Estimates, from a fitted model

For each compound: ML-estimated elastic constant C44 [GPa]; ML-estimated mean atomic volume [Å³ per atom]
Ta0.61In0.39 intermetallic (Im-3m) 64 19.3
iron copper silicide (FeCu2Si) 100 11.7
Cu0.97Au0.03 intermetallic 75 11.9
Y2Al5 intermetallic (P4/mbm) 61 20
Mg0.99Mn0.01O2H2 22 8.2
terbium iron gallium silicide (Tb3Fe3Ga2Si) 58 18.4
Sm2O2(CN2) 12 15.0
ZrC0.376Si0.564 120 16.2